Within ML-r²SCAN+rVV10, Sn2TeSe2 (space group Cc) is found to have a mean lattice thermal conductivity with one isotope of each element at 300 K by the Boltzmann equation in r2SCAN of 0.43 W/(m K).

amorphous Si40Mo37Al23 oxide was studied in ML-r²SCAN with HSE06's shift (remark: a learned potential made the glass; this method failed a lab check), where its predicted Tauc gap equals 4.33 eV.

Within ML-r2SCAN, the (31-1) surface plane of MgGa4O7 (space group C2/c) (from the bulk band edges) is found to have an ionization potential of 7.84 eV.

The neutral Zn vacancy (V_Zn) in HfPtZn (space group Cmcm) (Zn-rich growth conditions) was studied in ML-r2SCAN, where its formation energy equals 1.46 eV.